At the ML model of a dielectric-dependent hybrid with spin–orbit coupling level, the β-In0.5Al1.5O3/β-AlGaO3 heterojunction, (−201) orientation, at the in-plane lattice constant of β-Al0.25Ga1.75O3 (remark: this method failed a lab check) shows a valence band offset (β-Al1.5In0.5O3 relative to β-AlGaO3) of 0.16 eV.
According to ML-r²SCAN, Ca2CuNSe (201) (space group P4/mmm) has a valence band maximum below the vacuum level of 3.12 eV.
According to ML-r²SCAN, Ca3La2Ru2 (space group C2/m) has an elastic shear modulus of 16.1 GPa.
At the ML-r2SCAN+rVV10 level, Mg2Si2AsP3 (space group C2) shows an isotope-pure κph at room temperature, averaged over directions (BTE, r2SCAN) of 19.5 W m-1 K-1.
At the ML-r²SCAN level, BaLaRh4 (space group Pmm2) shows an ωp of 3.26 eV.
At the ML-r²SCAN level, a Nb3Sn contact on AlSb(001) shows a specific interface energy γi of 0.82 J m-2.
At the ML-HSE level, a Zn_S center in RbYZnS3 (space group Cmcm) (remark: further charges may be stable) shows an E(0/-) - E_VBM of 2.97 eV.
At the ML-r²SCAN level, a-Si13.7Sn11.2In10.2O65 (remark: a learned potential made the glass) shows a dielectric constant κ (static) of 10.2.
At the ML-r2SCAN+rVV10 level, La4ThP5 (space group I4) shows an ωp of 3.19 eV.
According to ML-r2SCAN+rVV10 with HSE06 band edges, the BaSnO3(100)/TmNiSb(110) heterointerface (remark: 4f levels left out) has a valence band offset (BaSnO3 relative to TmNiSb) of -3.23 eV.
At the ML-r2SCAN+rVV10 level, Fd-3m ZnRh2O4(110) on P4/nmm PbBrF(001) (remark: this method failed a lab check) shows a W_sep of 0.96 J m-2.
According to ML-r²SCAN, La3InTe2Pd20 (space group Pmm2) has an ωp of 2.68 eV.
According to ML-HSE, C5H8AgBrN2 (space group C2/c) has an estimated bandgap energy of 4.35 eV.
According to ML-r2SCAN+rVV10, amorphous lutetium-sulfur (18 at.% Lu and 82 at.% S) (remark: a learned potential made the glass) has a material density of 3.76 g/cc.
According to ML-r²SCAN, V4Ga2C3 (10-10) (space group P63/mmc) has an E_surf of 1.91 J m-2.
At the ML-r2SCAN with HSE06 band edges level, an In_Cd center in wurtz-stannite AgCd2GaS4 (at the allowed chemical potentials that minimize its formation energy) (remark: further charges may be stable) shows a defect formation energy at mid-gap of -0.10 eV.